Learned estimates of DFT results for known or invented materials (not simulated directly):

Calculations on amorphous Fe48Ni27Ti11W14 with ML-DFT (r2SCAN) (remark: a learned potential made the glass; the modulus is about 15% above a fully relaxed glass's) yield an E of 143 GPa.
With ML-DFT (r2SCAN), we obtain for CuBe2BS4 [I-42m, no. 121] an estimated energy band gap of 2.44 eV.
With ML-r²SCAN+U, we obtain for Mn2Fe2Si3Ni2O15 [P21, no. 4] an estimated energy band gap of 1.44 eV.
Calculations on P-4m2 Ga2AsP(001) [zincblende (100)] on top of P-3m1 MgI2(0001) with ML-r²SCAN+rVV10 with HSE06 band edges yield a valence band discontinuity ΔE_v (positive if higher in Ga2AsP) of 2.35 eV.
Calculations on Zr6FeAl2 on Si(110), with segregated Te with ML-DFT (r2SCAN) yield a γ_int of -0.07 J m⁻².
With an ML model of a dielectric-dependent hybrid + SOC, we obtain for the β-In0.25Al0.75GaO3/β-Ga0.75Al1.25O3 heterojunction, (001) orientation, at the in-plane lattice constant of β-Al0.5Ga1.5O3 (remark: this method failed a lab check) a valence band discontinuity ΔE_v (positive if higher in β-Al0.75In0.25GaO3) of 0.20 eV.
Calculations on Na5Li3Ti2O8 [C2/m] with ML-DFT (r2SCAN) yield a shear modulus of 36.8 GPa.
Calculations on V2W4B2C5 [P-6m2] with ML-DFT (r2SCAN) yield a shear modulus of 249 GPa.
Calculations on Sr6Bi2NS [Fm-3m, no. 225] with ML-DFT (r2SCAN) yield a bulk modulus B of 41.0 GPa.
With ML-r²SCAN+rVV10 with HSE06 band edges, we obtain for Fm-3m Cu(100) on P4/nmm LaCuOS(102) (remark: this method failed a lab check) a Schottky barrier to the conduction band of 1.64 eV.
With ML-DFT (r2SCAN), we obtain for Y4Mg3SiPtAu2 (122) [Amm2, no. 38] a specific surface energy of 1.16 J m⁻².
With ML-hybrid DFT (HSE06), we obtain for interstitial H (H_i) in Li2Pt(NO3)6 [P3, no. 143] (remark: further charges may be stable) a transition level ε(1+/0) measured from the VBM of 1.91 eV.
With ML-r²SCAN+rVV10 with HSE06 band edges, we obtain for a Se antisite on the Li site (Se_Li) in β-LiAsSe2 (growth conditions giving the lowest defect formation energy) (remark: further charges may be stable) an E_form (E_F at midgap) of 0.96 eV.
With ML-DFT (r2SCAN), we obtain for Ca4AuSb3 (130) [P212121, no. 19] (from the bulk band edges) an ionization potential of 3.74 eV.
Calculations on VMn2Au5 [Pbam, no. 55] with ML-DFT (r2SCAN) yield an estimated energy band gap of 0.00 eV.
With ML-DFT (r2SCAN), we obtain for YGa6 on AlN(0001) a γ_int of 1.53 J m⁻².
With ML-r²SCAN+rVV10, we obtain for the (001) surface of BaLaO2Cl [P4mm] an ionization potential of 5.69 eV.
With ML-r²SCAN+rVV10, we obtain for K4CeAc3S8 [P1, no. 1] a bulk modulus B of 39.2 GPa.
Calculations on Fm-3m LiCl(100)/I41/a SrMoO4(001) with ML-r²SCAN+rVV10 (remark: this method failed a lab check) yield a W_sep of 0.71 J m⁻².
With ML-DFT (r2SCAN), we obtain for Mo3Si on GaP(001) a γ_int of 1.27 J m⁻².
Calculations on a-(Ga2O3)0.328(Y2O3)0.234(MgO)0.438 with ML-DFT (r2SCAN) (remark: a learned potential made the glass) yield a formation energy E_f of -2.84 eV per atom.
Calculations on Al9InGa10As20 [F-43m, no. 216] with ML-DFT (r2SCAN) yield an average lattice thermal conductivity κ_L at 300 K without isotope scattering (Boltzmann transport equation, r2SCAN) of 29.3 W/mK.
With ML-r²SCAN+rVV10 with HSE06 band edges, we obtain for Fm-3m Mg2Si(110) on top of R-3c InF3(10-14) a valence band discontinuity ΔE_v (positive if higher in Mg2Si) of 6.13 eV.
With ML-DFT (r2SCAN), we obtain for NbCoAuMg [P4mm, no. 99] an E_form of -0.22 eV per atom.